Formula & Space group & Case & Method & Remark & Result \\
\hline
Ca3NiMg2 & P4/mmm & - & ML-DFT-r2SCAN & - & plasma energy 4.84 eV \\
tetragonal TaVMo6 & P4/mmm, no. 123 & - & ML-DFT-r2SCAN & - & plasma energy 6.99 eV \\
tetragonal Y5ErTe4 & I4/m, no. 87 & - & ML-DFT-r2SCAN & - & intrinsic resistivity at 300 K 64 micro-ohm cm \\
orthorhombic UTl2Se2O4 & Pbcn, no. 60 & - & ML-r2SCAN+U & - & bulk modulus 28.9 GPa \\
CaCePa2O8 & Pm-3m & - & ML-DFT-r2SCAN & - & effective mass of electrons 10.5 mₑ \\
rhombohedral Ni2Pd3 & R-3c, no. 167 & (01-12) slab & ML-RPBE & - & O adsorption energy (RPBE) 0.86 eV \\
non-crystalline Al0.37Si0.27Zr0.26B0.1O0.706N0.706 & - & - & ML-r2SCAN+rVV10 & a learned potential made the glass & mass density 3.73 g/cm3 \\
Fm-3m PbF2(111) on Pna21 ZnSiN2(100) & - & - & ML-r2SCAN+rVV10 with HSE06 band edges & - & valence-band edge of PbF2 above that of ZnSiN2 -1.28 eV \\
trigonal Na6Cd2Ge3O10 & P-3, no. 147 & vacancy on the O sublattice & ML-DFT-HSE06 & further charges may be stable & E(+1/0) - E_VBM 1.11 eV \\
monoclinic LaGaSe3 & C2/m, no. 12 & evaluated at temperature T = 300 K & ML-r2SCAN+rVV10 & - & lattice contribution to thermal conductivity in the isotopically pure limit 1.66 W/m·K \\
cubic FrCs6Na4Cr3H20 & Fm-3m, no. 225 & - & ML-DFT-r2SCAN & - & effective mass of electrons 1.18 mₑ \\
tetragonal FeTcTeO6 & P42nm, no. 102 & - & ML-DFT-HSE06 & - & high-frequency relative permittivity 5.88 \\
cubic gallium(III) fluoride (GaF3) & Pm-3m, no. 221 & (110) slab, from the bulk band edges & ML-DFT-r2SCAN & - & ionization potential 11.55 eV \\
KBa6In2O6 & I4/mmm & - & ML-DFT-HSE06 & - & predicted band gap 0.00 eV \\
hexagonal FeNi2Ir & P-6m2, no. 187 & (20-21) slab & ML-DFT-r2SCAN & - & WF 4.79 eV \\
orthorhombic Ni2Pd2Zn & Cmmm, no. 65 & - & ML-DFT-r2SCAN & - & enthalpy of formation -0.15 eV atom⁻¹ \\